According to ML-DFT (r2SCAN), Si$_5$NiRh$_2$ in P-4m2 has a formation enthalpy of -0.43 eV/atom. According to ML-DFT (r2SCAN), Rb3Pd in P21/m has a formation enthalpy of 0.03 eV/atom. According to ML-DFT (r2SCAN), Ti6C in P21/m has a formation enthalpy of -0.28 eV/atom. According to ML-r2SCAN+U, Ba$_2$F$_5$ in P-1 has a formation enthalpy of -3.60 eV/atom. At the ML-DFT (r2SCAN) level, ThBeSiO$_5$ in P2$_1$/c shows a formation enthalpy of -3.41 eV/atom. According to ML-r2SCAN+rVV10, La$_4$TlTe$_3$ in I4/mmm has a formation enthalpy of -1.56 eV/atom. According to ML-r2SCAN+rVV10, Fe$_2$La$_8$Sr$_2$As$_2$O$_3$ in I4/mmm has a formation enthalpy of -1.48 eV/atom. According to ML-optB86b-vdW, LiCl·2H$_2$O in P2$_1$/c has a formation enthalpy of -1.28 eV/atom. According to ML-r2SCAN+rVV10, Zn$_5$Ba$_2$Ge$_3$ in Ibam has a formation enthalpy of -0.41 eV/atom. At the ML-DFT (r2SCAN) level, SnIn$_6$Ag$_2$ in C2/m shows a formation enthalpy of 0.05 eV/atom. At the ML-DFT (r2SCAN) level, La$_3$Zn$_3$Cu$_2$P$_4$Pd$_3$ in C2/c shows a formation enthalpy of -0.91 eV/atom. According to ML-HSEsol, Ag16CdIn15Se16S15At in P1 has a formation enthalpy of -0.52 eV/atom. According to ML-DFT (r2SCAN), Cr$_5$LiSe$_8$ in Cm has a formation enthalpy of -0.91 eV/atom. According to ML-hybrid DFT (HSE06), Pt$_2$TiRa$_2$O$_8$ in Pnma has a formation enthalpy of -1.93 eV/atom. At the ML-DFT (r2SCAN) level, Pd$_6$Ge$_3$In in P-43n shows a formation enthalpy of -0.43 eV/atom. At the ML-r2SCAN+rVV10 level, Bi$_2$N$_2$O$_3$ in P-1 shows a formation enthalpy of -0.78 eV/atom.